Machine-learning estimates, not calculations

According to ML-r2SCAN+rVV10, the Ta3N5(001)/CsS(011) interface has a work of interfacial separation of 0.81 J m-2.

At the ML-r2SCAN+rVV10 level, the ScS(100)/Cs2HgO2(110) interface (remark: this method failed a lab check: work of separation) shows a work of interfacial separation of 1.27 J m-2.

At the ML-r2SCAN+rVV10 level, the InTe(111)/ScRh3(100) interface shows a work of interfacial separation of 2.73 J m-2.

At the ML-r2SCAN+rVV10 level, the TaAs(101)/Hf5Ge3(10-11) interface shows a work of interfacial separation of 3.02 J m-2.

According to ML-r2SCAN+rVV10, the Fe2O3(0001)/BaMg2P2(0001) interface has a work of interfacial separation of 2.06 J m-2.

At the ML-r2SCAN+rVV10 level, Fm-3m ThGe(100) on Fm-3m LiF(100) (remark: this method failed a lab check: work of separation) shows a work of interfacial separation of 0.47 J m-2.

According to ML-r2SCAN+rVV10, the hexagonal Co(0001)/MgAl2C2(10-11) interface (remark: this method failed a lab check: work of separation) has a work of interfacial separation of 1.61 J m-2.

According to ML-r2SCAN+rVV10, the HfRu(100)/Tc(10-10) interface has a work of interfacial separation of 4.85 J m-2.

According to ML-r2SCAN+rVV10, the MnO2(100)/CuInTe2(001) interface has a work of interfacial separation of 0.86 J m-2.

According to ML-r2SCAN+rVV10, the CaMoO4(001)/MgSiN2(010) interface has a work of interfacial separation of 1.9 J m-2.

At the ML-r2SCAN+rVV10 level, F-43m BeS(110) on Fm-3m Li2Se(110) shows a work of interfacial separation of 0.37 J m-2.

According to ML-r2SCAN+rVV10, the Ag2SiO3(001)/RbBr(100) interface has a work of interfacial separation of 0.59 J m-2.

According to ML-r2SCAN+rVV10, the β-Co(100)/BaCO3(101) interface (remark: this method failed a lab check: work of separation) has a work of interfacial separation of 0.46 J m-2.

At the ML-r2SCAN+rVV10 level, the monoclinic MoO2(010)/PrOI(001) interface (remark: this method failed a lab check: work of separation) shows a work of interfacial separation of 0.23 J m-2.

According to ML-r2SCAN+rVV10, the MgWO4(010)/In2Ge2O7(010) interface has a work of interfacial separation of 0.75 J m-2.

According to ML-r2SCAN+rVV10, Cmc21 Rb2S3(010) on P2/c YTaO4(001) has a work of interfacial separation of 0.66 J m-2.

At the ML-r2SCAN+rVV10 level, P-62m TaN(10-10) on P4/nmm BiOCl(001) (remark: this method failed a lab check: work of separation) shows a work of interfacial separation of 0.88 J m-2.

At the ML-r2SCAN+rVV10 level, the AuZn(100)/Rb2PtS2(001) interface (remark: this method failed a lab check: work of separation) shows a work of interfacial separation of 0.66 J m-2.

According to ML-r2SCAN+rVV10, Fe(110) on a S-terminated Ti2SC(0001) substrate (remark: this method has passed no lab check, and failed one on pairs that react) has a work of separation (WoS) of 2.55 J m-2.

According to ML-r2SCAN+rVV10, Au(001) on a NbN(110) substrate (remark: this method has passed no lab check, and failed one on pairs that react) has a work of separation (WoS) of 2.54 J m-2.

At the ML-r2SCAN+rVV10 level, the PtGe(001)/Rh(100) interface shows a work of interfacial separation of 3.65 J m-2.

At the ML-r2SCAN+rVV10 level, the Se(10-10)/LaOBr(001) interface shows a work of interfacial separation of 0.21 J m-2.

At the ML-r2SCAN+rVV10 level, Be(0001) on a SnO(001) substrate (remark: this method failed a lab check: a work of adhesion's change between two substrates) shows a work of separation (WoS) of 0.53 J m-2.

According to ML-r2SCAN+rVV10, the RuB2(100)/BiF3(010) interface (remark: this method failed a lab check: work of separation) has a work of interfacial separation of 1.08 J m-2.